# Values estimated by a neural network for possibly hypothetical materials

ML-r2SCAN + spin-orbit coupling predicts that SiGeSe4O16 in Pm has a conduction-band spin splitting of 0.0 meV. ML-DFT-r2SCAN predicts that Sb$_{6}$PdRhAu in P$\bar{3}$1c has a cohesive energy E$_{c}$ including the spin-orbit interaction of 3.37 eV per atom. ML-r2SCAN+rVV10 predicts that Ga$_{4}$In$_{15}$Na$_{3}$S$_{30}$ in P1 has a first-moment Debye temperature of 378 K. ML-DFT-r2SCAN predicts that Ba5LaRh6 in Cmmm has an opaque-surface solar absorptance α$_{sol}$ of 47.3 %. ML-DFT-r2SCAN gives Mn$_{2}$Hf$_{3}$Si$_{4}$ in C2/m a speed of longitudinal sound waves of 5.43 km s⁻¹. ML-DFT-r2SCAN predicts that Ru$_{3}$TiP$_{2}$ in P$\bar{6}$ has an interband imaginary permittivity ε″ at 5 eV of 10.4. ML-r2SCAN+rVV10 gives La4SnAs2S in P2/m a single-crystal elastic constant C44 of 53.4 GPa. ML-DFT-r2SCAN predicts that Hf3Zr3MnBi2 in Pm-3n has a reflectivity at 450 nm of 48.4 %. ML-r2SCAN+rVV10 and r2SCAN predicts that InBiBa$_{2}$Te$_{5}$ in Cmc2$_{1}$ has a maximum shear piezoelectric charge constant of 14.7 pC/N. ML-r2SCAN+rVV10 predicts that Sr$_{3}$CO in Pnma has a single-crystal elastic constant C66 of 29.1 GPa. ML-r2SCAN+rVV10 shifted to the HSE06 gap gives ordered BaTe$_{0.5}$Se$_{0.5}$ in Pmmn a 589 nm absorption coefficient due to k-conserving transitions of 0.0 per μm. ML-DFT-r2SCAN predicts that Ba2Ca(BO3)2 in C2/m has a predicted E$_{g}$ (direct) of 4.71 eV. ML-DFT-r2SCAN gives FeCu6Pd in P4/mmm a formation energy per atom including spin-orbit coupling of 0.01 eV per atom. ML-DFT-HSE06 gives Fr2ZnI4 in P21/m a double refraction of 0.021. ML-DFT-r2SCAN gives Al$_{3}$Ga$_{4}$AuBa$_{2}$ in P$\bar{4}$m2 an rms Fermi velocity ⟨v_F²⟩^(1/2) of 6.61 ×10⁵ m/s. ML-DFT-r2SCAN gives the (001) thulium orthoniobate surface in Pnna a height of occupied surface states above the valence-band maximum (VBM) of 0.348 eV.